A fitted model's guesses for possibly hypothetical materials (not calculations):

Compound & Functional & Remark & Electron barrier height [eV] \\
\hline
TiSb$_2$/O-terminated diamond(110) metal-semiconductor junction & ML-r²SCAN with HSE06 band edges & this method failed a lab check & 3.1 \\
NiAl/InGaP$_2$(110) metal-semiconductor junction & ML-r²SCAN with HSE06 band edges & this method failed a lab check & 0.8 \\
VB2 on InGaP2(001) & ML-r²SCAN with HSE06 band edges & this method failed a lab check & 0.8 \\
MoIr on AlN(0001) & ML-r²SCAN with HSE06 band edges & this method failed a lab check & 3.2 \\
SrVO$_3$/c-BN(110) metal-semiconductor junction & ML-r²SCAN with HSE06 band edges & this method failed a lab check & 3.6 \\
ZrRh$_3$/H-terminated diamond(100) metal-semiconductor junction & ML-r²SCAN with HSE06 band edges & this method failed a lab check & 4.3 \\
TiRu/Si(110) metal-semiconductor junction, with P segregated at the interface & ML-r²SCAN with HSE06 band edges & this method failed a lab check & 0.4 \\
MoAl$_5$/GaN(10-10) metal-semiconductor junction & ML-r²SCAN with HSE06 band edges & this method failed a lab check & 0.7 \\